# ML estimates for possibly hypothetical materials (not simulated directly)

When La5Nb2O12 [No. 12] is calculated with ML-r²SCAN, the average sound velocity is 3.42 km/s.
When SrSn2Zn2 [No. 139] is calculated with ML-r²SCAN, the average sound velocity is 1.87 km/s.
When NiSe2O7 [Pmmm] is calculated with ML-r2SCAN+U, the average sound velocity is 2.88 km/s.
We ran ML-r2SCAN+U on Zn7Ni8CoO16 [R-3m] and found that its average sound velocity is 3.94 km/s.
When Hf4V2Ni3Pt2N3 [Pmmm] is calculated with ML-r²SCAN, the average sound velocity is 3.32 km/s.
When DyMnTe2Cl7 [No. 148] is calculated with ML-r2SCAN+rVV10, the average sound velocity is 1.69 km/s.
When Ti2Nb6Rh [No. 2] is calculated with ML-r²SCAN, the average sound velocity is 2.63 km/s.
We ran ML-r²SCAN on Sc5Al4 [C2/m] and found that its average sound velocity is 4.39 km/s.
We ran ML-r2SCAN+rVV10 on Tl2SnAs2S6 [P-3] and found that its average sound velocity is 1.95 km/s.
We ran ML-r2SCAN+rVV10 on Mn2SnS6 [P-1] and found that its average sound velocity is 2.65 km/s.
We ran ML-r2SCAN+rVV10 on Cu2ZnSiSe3S [No. 1] and found that its average sound velocity is 2.88 km/s.
When CrAu3Al2 [No. 194] is calculated with ML-r²SCAN, the average sound velocity is 2.15 km/s.
We ran ML-r²SCAN on Ba3InAlPb2 [No. 44] and found that its average sound velocity is 1.93 km/s.
We ran ML-r2SCAN+rVV10 on zirconium monotelluride [No. 225] and found that its average sound velocity is 2.49 km/s.
When Y2NiIrB2Si2 [P-4m2] is calculated with ML-r²SCAN, the average sound velocity is 3.98 km/s.
When Zr12Al4Ag9Rh [No. 166] is calculated with ML-r²SCAN, the average sound velocity is 2.56 km/s.
When MnPt5 [Cmmm] is calculated with ML-r²SCAN, the average sound velocity is 2.39 km/s.
We ran ML-r2SCAN+U on cobalt dititanate [No. 15] and found that its average sound velocity is 4.76 km/s.
We ran ML-r2SCAN+U on SrCaMn2C4O12 [R-3] and found that its average sound velocity is 3.44 km/s.
When Mo2Pd3S4 [No. 12] is calculated with ML-r²SCAN, the average sound velocity is 2.47 km/s.
We ran ML-r2SCAN+rVV10 on V7H16C7I2OF2 [P-1] and found that its average sound velocity is 2.27 km/s.
We ran ML-r²SCAN on Y36NbW5O72 [No. 2] and found that its average sound velocity is 3.98 km/s.
We ran ML-r²SCAN on MoMn6Si6 [P6/mmm] and found that its average sound velocity is 5.07 km/s.
We ran ML-r²SCAN on Ag4CoGe2S7 [No. 166] and found that its average sound velocity is 2.20 km/s.
When Mg3PtAu2Re3 [P-62m] is calculated with ML-r²SCAN, the average sound velocity is 2.46 km/s.
We ran ML-r2SCAN+rVV10 on SrY2GaP4 [No. 139] and found that its average sound velocity is 3.47 km/s.
When CaMg14NiO16 [No. 123] is calculated with ML-r²SCAN, the average sound velocity is 6.48 km/s.
When MgPdGa2 [Cmcm] is calculated with ML-r²SCAN, the average sound velocity is 2.37 km/s.
When TiNi9In2 [No. 123] is calculated with ML-r²SCAN, the average sound velocity is 3.37 km/s.
When Sr3YRhO6 [No. 167] is calculated with ML-r²SCAN, the average sound velocity is 3.73 km/s.
We ran ML-r²SCAN on Si2Ge8Se12SO7 [No. 2] and found that its average sound velocity is 1.81 km/s.
When Hf4Sn7Sb4 [No. 82] is calculated with ML-r²SCAN, the average sound velocity is 2.55 km/s.